# Predictions of a model fitted to DFT for materials that may not exist

* Al3 La2 Ni7 (P2/m, monoclinic): ML-DFT (r2SCAN) cohesive energy with spin-orbit coupling 4.69 eV/atom
* I1 Li1 O4 (I4_1/a, tetragonal): ML-DFT (r2SCAN) hole Frohlich coupling 9.4
* Cs1 Lu1 S2 (R-3m, rhombohedral): ML-hybrid DFT (HSE06) predicted band gap with spin-orbit coupling 2.86 eV
* Au1 Ca1 O2 (C2/m, monoclinic): ML-DFT (r2SCAN) isochoric specific heat at 298 K 0.306 J/(g K)
* ordered SrTe0.5S0.5 (P-4m2, tetragonal), carbon atom occupying a tellurium lattice site, in the growth that favours it most: ML-r²SCAN+rVV10 with HSE06 band edges (remark: further charges may be stable) formation energy with Fermi level at valence band top (charge +1) 2.66 eV
* RhSc3Te2 (I4/mmm): ML-r²SCAN+rVV10 states at the Fermi level 0.541 per eV per atom
* MoRh6Zn (P4/mmm): ML-DFT (r2SCAN) width of hyperbolic range 0.000 eV
* O12 V3 W1 Y1 (R-3, rhombohedral): ML-hybrid DFT (HSE06) predicted least direct gap 4.23 eV
* Cs4 Ni1 O8 Rb2 Si2 (P-1, triclinic): ML-r²SCAN shifted to the HSE06 gap refractive index at 589 nm 1.68
* ordered Hf0.25Zr0.75Ta2 (R3m, rhombohedral): ML-DFT (r2SCAN) (remark: probably metallic, and in good metals electrons carry most of the heat) minimum lattice thermal conductivity 0.520 W/(m K)
* Pd1 Y1 (Pnma, orthorhombic): ML-DFT (r2SCAN) width of hyperbolic range 0.000 eV
* C2 N4 Sr1 Zn1 (Pbca, orthorhombic): ML-DFT (r2SCAN) elastic constant (C12) 46 GPa